Tb2Br3 (C2/m, #12) | ML-r²SCAN+rVV10 | shear modulus 16.3 GPa
Fr8Zn3Co3F20 (P-1), at 300 K | ML-r²SCAN+U | isotopically pure lattice thermal conductivity 0.95 W/(m K)
Ca2Zr3O8 (P63mc) | ML-HSE06 | electronic permittivity 3.52
Zn (I4/mmm, #139), dilute Mn solute | ML-r2SCAN | heat of solution from its element 0.00 eV
a-SiTaOxNy (Si:Ta = 89:11, O:N = 77:23) | ML-r2SCAN (remark: a learned potential made the glass) | estimated gap with tail states 2.63 eV
InBS3 (P2_1/c, #14) | ML-r2SCAN | electronic permittivity 5.90
BaSr3Si2O8 (C2/m, #12), (010)-oriented surface | ML-r2SCAN | surface energy 0.93 J/m²
Zr5VGe4 (P4/m), (210) surface | ML-r2SCAN | work function 3.94 eV
PdHfS2 (P2_1/m, #11), (001)-oriented surface | ML-r2SCAN | ionization potential 5.46 eV
NiZn on ZnSe(110) | ML-r2SCAN | interface energy 1.07 J/m²
Al18Ge27Sr55 metallic glass | ML-r²SCAN+rVV10 (remark: a learned potential made the glass) | formation energy -0.36 eV/atom
Y3MgGa3 (Cmcm) | ML-r2SCAN | resistivity at 300 K 74 μΩ cm
MnFeH6 (P2_1/c, #14) | ML-r²SCAN+U | shear modulus 51 GPa
HfGe2 (Cmcm, #63), V_Ge^{0} defect, Ge-rich limit | ML-r2SCAN | defect formation energy 0.63 eV
ZnCo6In (P4/mmm, #123) | ML-r2SCAN | plasma frequency 5.72 eV
RbYO2 (P6_3/mmc, #194), Cu_Rb defect | ML-HSE06 (remark: further charges may be stable) | transition level above valence band (0/-1) 4.05 eV
LaZn9Ga3 (C2/m, #12), (100)-oriented surface | ML-r2SCAN | work function 4.14 eV
NiPt2 (I4/mmm, #139) | ML-r2SCAN | mean linear thermal expansion at 300 K 10.6 ppm/K
monolayer α-In2Se3 (tetrahedral In down) on a PdTe2 electrode | ML-r²SCAN+rVV10 with HSE06 band edges (remark: this method failed a lab check) | electron barrier 0.70 eV
a-Zr0.47Si0.23Zn0.23Ba0.07O1.7 | ML-r²SCAN+rVV10 (remark: a learned potential made the glass) | density 4.75 g/cm³
In0.0625Ga0.9375As0.125Sb0.875/In0.375Al0.625As0.5625P0.4375 heterojunction, strained to In0.9375Ga0.0625As (110) | ML-HSE06 with spin–orbit coupling (remark: this method failed a lab check) | hole barrier from the first layer into the second 0.87 eV
BaGaThN3 (C2/c, #15) | ML-HSE06 | mean electron mass 0.69 electron masses
SrAl8Bi3PO16 (P212121) | ML-r2SCAN | mean electron mass 1.26 electron masses
amorphous SiO2/HfO2 with an oxide layer of 50% Ac and 50% Nb | ML-r2SCAN (remark: a learned potential made the glass; this method failed a lab check; the HfO2 is largely crystalline) | threshold shift -0.388 V
HgSnCa2 (Pmmn), (001) surface | ML-r²SCAN+rVV10 | work function 2.92 eV
Pm-3m ScF3(110) on Fd-3m Si(110) | ML-r²SCAN+rVV10 with HSE06 band edges | valence offset (film less substrate) -6.35 eV
Fm-3m Ag(100) on Cmcm ZrSi2(010) | ML-r²SCAN+rVV10 (remark: this method failed a lab check) | work of separation 2.39 J/m²
amorphous As64Si36 at 2.176 g/cm³ | ML-r²SCAN+rVV10 (remark: a learned potential made the glass) | Young's modulus 61 GPa
Cmc21 Rb2S3(010) on I4/mmm TiGa3(001) | ML-r²SCAN+rVV10 (remark: this method failed a lab check) | work of separation 1.23 J/m²
Sr6Ti2O (P2_1/c, #14) | ML-r²SCAN+rVV10 | bulk modulus 21.4 GPa
Mn2SnSi (Imm2) | ML-r2SCAN | energy of formation -0.03 eV per atom
GaAs0.3125Sb0.6875/In0.625Ga0.375As on InP(001) | ML-HSE06 with spin–orbit coupling (remark: this method failed a lab check) | hole barrier from the first layer into the second 0.54 eV